Surrogate-model predictions for materials that may not exist.

Compound	Symmetry	Functional	Energy separation to the next conduction band of the same spin [eV]
F34Ru7Zn7	No. 8	ML-r²SCAN	0.0
Cl4CrI4Rb2V	No. 2	ML-r2SCAN+U+rVV10	0.2
NpS6TlW	No. 74	ML-r²SCAN	0.0
Fr3O8V3	No. 164	ML-r²SCAN	0.0
C26H24CoN10Cu4S4	No. 2	ML-r2SCAN+rVV10	0.2
Ca5MnRu2O11	Imm2	ML-r²SCAN	0.0
MgO4V	No. 35	ML-r2SCAN+U	0.1
AlCo3Cr2O14Sb2	No. 45	ML-r2SCAN+U	0.0
Bi2Fe4Ni3O12	No. 2	ML-r2SCAN+U	0.0
Cs8Np4USeBr23	I4mm	ML-r2SCAN+U	0.0
BaSrNiWO6	F-43m	ML-r2SCAN+U	0.0
AlNi2O7Sr2Y	No. 46	ML-r²SCAN	0.1